Estimates from a network trained on simulations for real and hypothetical materials (not calculations)

We ran ML-r2SCAN+rVV10 on GeMoO5 (P4/nmm) and found that its hole effective mass m_h* is 2.61 m_e. We ran ML-r2SCAN on AlB12H12 (P-1) and found that its hole effective mass m_h* is 7.3 m_e. We ran ML-r2SCAN+rVV10 on CsNpCl6 (R-3m) and found that its hole effective mass m_h* is 11.0 m_e. When Na2GdYSi2Se8 (C2/c) is calculated with ML-r2SCAN, the hole effective mass m_h* is 1.62 m_e.